Formula; Space group; Case; Theory; Result
RbZr2(PO4)3; R-3c; at 300 K; ML-r2SCAN; monoisotopic lattice thermal conductivity 1.5 W/mK
triclinic HfZr5Sb4Te2Ru8; P1; for T = 300 K; ML-r2SCAN+rVV10; monoisotopic lattice thermal conductivity 10 W/mK
triclinic Fe4O5F3; P-1; for T = 300 K; ML-r2SCAN+U; monoisotopic lattice thermal conductivity 7 W/mK
monoclinic C11H8N4; P21/m; for T = 300 K; ML-r2SCAN; monoisotopic lattice thermal conductivity 1.8 W/mK
rhombohedral TmSiTe3; R-3; temperature: 300; ML-r2SCAN+rVV10; isotope-pure κph at T = 300 K, averaged over directions (BTE, r2SCAN) 3 W/mK
tetragonal Si3Ge3N8; P4/mbm; temperature: 300; ML-r2SCAN; isotope-pure κph at T = 300 K, averaged over directions (BTE, r2SCAN) 71 W/mK
Mg2Al2Ga2Se3S3O2; P-1; at 300 K; ML-r2SCAN+rVV10; monoisotopic lattice thermal conductivity 6 W/mK
orthorhombic Ca4BiNTe; Cmcm; for T = 300 K; ML-r2SCAN+rVV10; monoisotopic lattice thermal conductivity 3 W/mK
Sc4SbO4(AsO4)3; P-4m2; at 300 K; ML-r2SCAN; monoisotopic lattice thermal conductivity 5 W/mK
monoclinic Ba3ScBiSb2; C2/m; -; ML-r2SCAN+rVV10; isotope-pure κph at T = 300 K, averaged over directions (BTE, r2SCAN) 0.9 W/mK
monoclinic KNaCuP; P21/m; for T = 300 K; ML-r2SCAN; monoisotopic lattice thermal conductivity 1.8 W/mK
orthorhombic ScIn2N3; Cmc21; for T = 300 K; ML-r2SCAN; monoisotopic lattice thermal conductivity 39 W/mK